Estimates for ideal, clean interfaces

- cubic TmIn3(110) with an orthorhombic HfGe2(010) overlayer: ML-r2SCAN+rVV10 work of interfacial separation 2.04 J m⁻²
- hexagonal Ti3AlC2(0001) with a cubic PtSn2(110) overlayer: ML-r2SCAN+rVV10 work of interfacial separation 3.3 J m⁻²
- P63/mmc Mg(0001) on P4/mmm CoPt(001): ML-r2SCAN+rVV10 work of interfacial separation 3.42 J m⁻²
- hexagonal Nb3Te4(10-10) with a rhombohedral Sb(01-15) overlayer: ML-r2SCAN+rVV10 work of interfacial separation 0.76 J m⁻²
- hexagonal NbSi2(10-10) with a hexagonal Os(0001) overlayer: ML-r2SCAN+rVV10 work of interfacial separation 4.4 J m⁻²
- cubic InSb(100) with a cubic V3Ge(110) overlayer: ML-r2SCAN+rVV10 (remark: this method failed a lab check: work of separation) work of interfacial separation 2.95 J m⁻²
- Zr(0001)–CaF2(111) (fluorite structure) interface: ML-r2SCAN+rVV10 (remark: this method failed a lab check: a work of adhesion's change between two substrates) work of separation (WoS) 0.78 J m⁻²
- cubic PrH2(110) with a W(110) [Pm-3n] overlayer: ML-r2SCAN+rVV10 work of interfacial separation 2.83 J m⁻²
- tetragonal CuGaTe2(110) with an orthorhombic ScAlN2(110) [wurtzite (10-10)] overlayer: ML-r2SCAN+rVV10 work of interfacial separation 0.92 J m⁻²
- rhombohedral BaTiO3(11-20) with a rhombohedral Ni3C(10-14) overlayer: ML-r2SCAN+rVV10 (remark: this method failed a lab check: work of separation) work of interfacial separation 1.46 J m⁻²
- cubic BP(110) with a cubic NbC(100) overlayer: ML-r2SCAN+rVV10 (remark: this method failed a lab check: work of separation) work of interfacial separation 1.3 J m⁻²
- hexagonal Pt2B(0001) with a tetragonal TiAl(101) overlayer: ML-r2SCAN+rVV10 work of interfacial separation 4.92 J m⁻²
- cubic Ti3InN(100) with a cubic YPt3(110) overlayer: ML-r2SCAN+rVV10 work of interfacial separation 4.44 J m⁻²
- Fd-3m C(100) on Fd-3m MgSc2S4(100): ML-r2SCAN+rVV10 work of interfacial separation 2.43 J m⁻²
- orthorhombic AlGaN2(110) [wurtzite (10-10)] with a cubic Co(111) overlayer: ML-r2SCAN+rVV10 (remark: this method failed a lab check: work of separation) work of interfacial separation 2.3 J m⁻²
- orthorhombic Rb2PtS2(011) with a cubic Bi2Ir2O7(111) overlayer: ML-r2SCAN+rVV10 (remark: this method failed a lab check: work of separation) work of interfacial separation 0.8 J m⁻²